Li₂MgZn₃O₅ in P1̄, no. 2 by ML-DFT (r2SCAN) → static εr 10
HfTi₂Mn₁₄FeSi in C2, no. 5 by ML-DFT (r2SCAN) → K0 82 GPa
Sc₄As₂S₃ in P3̄m1, no. 164 by ML-HSE06+D3 → formation energy -1.8 eV/atom
Ti₃Tc₂Zn in P3̄m1, no. 164, (0001)-oriented surface by ML-DFT (r2SCAN) → E_vac − EF 4.1 eV